ML-r2SCAN+rVV10 gives AgNb12Po16 (Cm) an incompressibility of 56 GPa.

ML-r²SCAN gives Cu5P6Ti6W4Zn3 (C2, no. 5) an incompressibility of 181 GPa.

ML-r²SCAN gives Ta3Nb9Se4O2 (C2/m) an incompressibility of 139 GPa.

ML-r2SCAN+rVV10 predicts that RhS6Sc3 (Fdd2, no. 43) has an incompressibility of 73 GPa.

ML-r²SCAN predicts that Re3Si (Immm, no. 71) has an incompressibility of 325 GPa.

ML-r2SCAN+U gives BaVO4 (P-421m) an incompressibility of 56 GPa.

ML-r²SCAN gives Ca4O4V (P-1, no. 2) an incompressibility of 99 GPa.

ML-r²SCAN gives Cu2Gd4S (I4/mmm, no. 139) an incompressibility of 63 GPa.